{"compound": "AlNdO₃", "space_group": "Pbcn", "method": "ML-r2SCAN, quasi-harmonic to first order", "mean linear thermal expansion coefficient at 300 K from r2SCAN [ppm/K]": 7.4}
{"compound": "PaCoGe2", "space_group": "P4/nmm", "method": "ML-r2SCAN, quasi-harmonic to first order", "mean linear thermal expansion coefficient at 300 K from r2SCAN [ppm/K]": 10.8}
{"compound": "AcH₉Re", "space_group": "P6₃/mmc", "method": "ML-r2SCAN, quasi-harmonic to first order", "mean linear thermal expansion coefficient at 300 K from r2SCAN [ppm/K]": 18.9}
{"compound": "Hf₃O₈Sn", "space_group": "Immm", "method": "ML-r2SCAN, quasi-harmonic to first order", "mean linear thermal expansion coefficient at 300 K from r2SCAN [ppm/K]": 3.6}
{"compound": "GaIn₅S₆", "space_group": "P2₁/m", "method": "ML-r2SCAN+rVV10, quasi-harmonic to first order", "mean linear thermal expansion coefficient at 300 K from r2SCAN [ppm/K]": 13.6}
{"compound": "Ge₅In₆Se₂₃Sn₆", "space_group": "P1", "method": "ML-r2SCAN+rVV10", "mean linear CTE at 300 K [ppm/K]": 10.9}
{"compound": "Ca₆O₈Ti", "space_group": "Fm3̄m", "method": "ML-r2SCAN, quasi-harmonic to first order", "mean linear thermal expansion coefficient at 300 K from r2SCAN [ppm/K]": 11.2}
{"compound": "BiCaO₁₀Ra₂TaZn₃", "space_group": "C2/m", "method": "ML-r2SCAN, quasi-harmonic to first order", "mean linear thermal expansion coefficient at 300 K from r2SCAN [ppm/K]": 9.3}
{"compound": "Al₃Au₈Cu₅Fe", "space_group": "P4mm", "method": "ML-r2SCAN, quasi-harmonic to first order", "mean linear thermal expansion coefficient at 300 K from r2SCAN [ppm/K]": 16.3}
{"compound": "Al₂MgS₄", "space_group": "R3̄m", "method": "ML-r2SCAN+rVV10", "mean linear CTE at 300 K [ppm/K]": 8.1}
{"compound": "Mn₂Si₃Y", "space_group": "Cmcm", "method": "ML-r2SCAN, quasi-harmonic to first order", "mean linear thermal expansion coefficient at 300 K from r2SCAN [ppm/K]": 10.8}
{"compound": "Ag₂Al₄La₃", "space_group": "C2/m", "method": "ML-r2SCAN, quasi-harmonic to first order", "mean linear thermal expansion coefficient at 300 K from r2SCAN [ppm/K]": 12.3}